Rough figures, taken from calculations and perturbed at random.

Approximate r²SCAN+rVV10 with HSE06 band edges predicts the conduction offset (film less substrate) for AgInTe₂ (110) [I-42d] covered by GaP (110) [F-43m] to be about 1.4 eV.
Entry for Mg replacing Al or Ga at the interface of AlAs grown on GaAs(001) (0.78×10¹⁴ per cm²): approximate r²SCAN segregation energy (from the interior of AlAs) = -0.09 eV.
Our approximate HSE06 estimate of the binding energy (positive if they attract) (Fermi level at mid-gap) for the Y_Sn–Y_Sn complex in α-stannous oxide is about 0.46 eV.
In the approximate r²SCAN description of Sr solute in Ti at 850 K, the segregation energy at the deepest site is -0.8 eV.
The approximate r²SCAN value of the unrelaxed work of separation for largely disordered ScTa/a-HfO₂ (remark: a learned potential made the glass) is about 4.23 J/m².
As for a Pt (001)/CdF₂ (110) stack, the electron barrier with approximate r²SCAN+rVV10 with HSE06 band edges comes out at 1.7 eV.
Going by approximate r²SCAN, the top of the highest hop in which the guest moves for vanadium migration by the vacancy mechanism in NiSi2 (Fm-3m, fluorite-type, on Ni's site, paired with a vacancy of Ni) (remark: The search reached its limit of time before it had tried every likely hop, so a lower path is likelier than usual; The final single points moved r2SCAN's barrier by +0.37 eV, so it depends on the k-points, or on which electronic state a run finds; In r2SCAN the search met a form with two or more host atoms on other elements' sites, 2.4 eV under the path's top) should be 2.62 eV.
Entry for the TaN (10-10) [P-62m]/Fe₂O₃ (0001) [R-3c] interface (remark: this method failed a lab check: a barrier's change between two metals on one substrate): approximate r²SCAN+rVV10 with HSE06 band edges electron barrier = about 0.91 eV.
In this work, the hole barrier from the lower sheet into the upper for the PtSTe/MoSTe vdW heterojunction (remark: this method failed a lab check: barrier for holes) at the approximate r²SCAN+rVV10 with HSE06 band edges level is 0.3 eV.
Approximate r²SCAN predicts the migration barrier (along [0 1 0]) for vacancy-mediated S diffusion on the O sublattice in β-gallia (charge state 0) to be 3.78 eV.
For the Ge_Si–Ti_Si complex in 4H-silicon carbide, the binding energy (positive if they attract) (Ge_Si(0) + Ti_Si(0) → Ge_Si–Ti_Si(0)) at the approximate HSE06 level of theory is about 0.14 eV.
According to approximate r²SCAN+rVV10 with HSE06 band edges, the electron barrier from the lower sheet into the upper for the MoS₂/MoₓW₁₋ₓSe₂ (x = 0.75) vdW heterojunction equals -0.41 eV.
Here the binding energy (positive if they attract) (between neutral defects) for Cl on O's site next to Zn on Cu's site in Cu2O (Pn-3m) is given by approximate HSE06 as 0.74 eV.
